Estimated by a model fitted to DFT

zincite (zinc oxide), Sb substituting for Zn next to Fe substituting for Zn by ML-HSE06 => E_bind (Fe(Zn)[0] + Sb(Zn)[+1] → (Fe(Zn)–Sb(Zn))[+1], energy released on pairing) 0.22 eV
alpha-Al2O3 [R-3c], Ge on Al's site next to S on O's site by ML-HSE06 => E_bind (Ge(Al)[-3] + S(O)[0] → (Ge(Al)–S(O))[-3], energy released on pairing) 1.04 eV
ferroelectric orthorhombic hafnium oxide, Be interstitial next to Si substituting for Hf by estimated HSE06 => E_bind (Fermi level at the host's own trapped hole's level, energy released on pairing) 0.51 eV
monoclinic zirconia, Cl interstitial next to Cu substituting for Zr by ML-predicted HSE06 => E_bind (Cu(Zr)[-3] + Cl(i)[0] → (Cu(Zr)–Cl(i))[-3], energy released on pairing) 1.15 eV
beta-silicon nitride, Na interstitial next to B substituting for Si by ML-estimated HSE06 (remark: shallow levels aren't counted) => (0/-2) transition level above the valence band 5.39 eV
beta-gallium oxide [C2/m, no. 12], Ti substituting for Ga next to O on the Ga site by ML-HSE06 => E_bind (O(Ga)[-2] + Ti(Ga)[0] → (O(Ga)–Ti(Ga))[-2], energy released on pairing) 1.1 eV
4H-SiC [P63mc], Ge on Si's site next to Sc on C's site by ML-HSE06 (remark: shallow levels aren't counted) => (0/-1) acceptor level above the valence band 1.75 eV
rutile germanium dioxide [P42/mnm, no. 136], Cr interstitial next to C substituting for O by surrogate HSE06 => E_bind (neutral defects, energy released on pairing) 3.64 eV
wurtzite aluminum nitride, Hf substituting for Al next to Al on the N site by surrogate HSE06 (remark: shallow levels aren't counted) => (+2/+1) double donor level above the valence band 2.58 eV
rutile titanium dioxide, Zn substituting for Ti next to As substituting for Ti by ML-estimated HSE06 => E_bind (As(Ti)[+1] + Zn(Ti)[-2] → (As(Ti)–Zn(Ti))[-1], energy released on pairing) 0.23 eV
silicon-I, O interstitial next to the Co interstitial by estimated HSE06 => E_bind (Co(i)[0] + O(i)[0] → (Co(i)–O(i))[0], energy released on pairing) 0.39 eV
2H-molybdenum disulfide, Se substituting for S next to B substituting for Mo by ML-predicted HSE06 => E_bind (B(Mo)[-1] + Se(S)[0] → (B(Mo)–Se(S))[-1], energy released on pairing) 0.16 eV
monoclinic ordered Hf0.5Zr0.5O2 [Pc, no. 7], N interstitial next to the Be interstitial, ordered alloy by ML-estimated HSE06 (remark: shallow levels aren't counted) => (+3/+1) transition level above the valence band 2.08 eV
alpha-quartz silica [P3221, no. 154], interstitial O next to N substituting for O by surrogate HSE06 (remark: shallow levels aren't counted) => (+2/+1) double donor level above the valence band 0.43 eV
c-indium oxide, F interstitial next to Be substituting for In by ML-predicted HSE06 => E_bind (Fermi level in the middle of the gap, energy released on pairing) 0.5 eV
sinoite (disilicon dinitride oxide), Na interstitial next to Cl substituting for O by surrogate HSE06 (remark: shallow levels aren't counted) => (+2/0) transition level above the valence band 3.54 eV